| Formula | Symmetry | Theory | Result |
|---|---|---|---|
| LuBO3 | R-3c | ML-r2SCANh, of the electrons alone, at long wavelengths | refractive index n 1.8 |
| Mn6Ge2N | P-6m2, #187 | ML-DFT (r2SCAN) | real part ε_1 of the complex permittivity for 633 nm light 1 |